Estimates for ideal, clean interfaces

[ML-predicted r²SCAN+rVV10] I-4 Ni3P(110) on Pm-3m NbO(100): work of separation = 3.72 J/m²
[ML-predicted r²SCAN+rVV10] TaN(101̄1) (P6̄m2)/Pt₂B(0001) (P6₃/mmc): work of separation = 4.64 J/m²